Estimated by a model fitted to DFT

[ML-estimated r²SCAN+rVV10] cubic LaPt2(100) deposited on tetragonal SnO(001) (remark: this method failed a lab check: work of separation): work of separation W_sep = 1.52 J/m^2
[ML-estimated r²SCAN+rVV10] β-W(100) deposited on tetragonal Ni2B(101): work of separation W_sep = 5.37 J/m^2
[ML-estimated r²SCAN+rVV10] CsCl-type TbZn(100) deposited on orthorhombic MoP2(010): work of separation W_sep = 3.25 J/m^2
[ML-estimated r²SCAN+rVV10] Pm-3m MgAg(110) on Pbcm PbO(100) (remark: this method failed a lab check: work of separation): work of separation W_sep = 0.47 J/m^2
[ML-estimated r²SCAN+rVV10] I41/amd HfSiO4(100) on R-3m CuInO2(01-12): work of separation W_sep = 1.46 J/m^2
[ML-estimated r²SCAN+rVV10] cubic InP(110) deposited on orthorhombic ScAlN2(010) [wurtzite (10-10)]: work of separation W_sep = 1.34 J/m^2
[ML-estimated r²SCAN+rVV10] η′-Cu6Sn5(001) deposited on hexagonal LaGa2(0001): work of separation W_sep = 2.29 J/m^2
[ML-estimated r²SCAN+rVV10] tetragonal ZrO2(101) deposited on orthorhombic LiC(011): work of separation W_sep = 0.67 J/m^2
[ML-estimated r²SCAN+rVV10] orthorhombic V3B4(110) deposited on hexagonal CdS(10-10) (remark: this method failed a lab check: work of separation): work of separation W_sep = 1.41 J/m^2
[ML-estimated r²SCAN+rVV10] rhombohedral LaAlO3(10-14) deposited on orthorhombic Sr2SnS4(100): work of separation W_sep = 0.65 J/m^2
[ML-estimated r²SCAN+rVV10] trigonal CdAs2O6(10-10) deposited on orthorhombic Pb3O4(100): work of separation W_sep = 0.72 J/m^2
[ML-estimated r²SCAN+rVV10] I4/mmm TiGa3(001) on Fm-3m Cs2PtCl6(100) (remark: this method failed a lab check: work of separation): work of separation W_sep = 0.29 J/m^2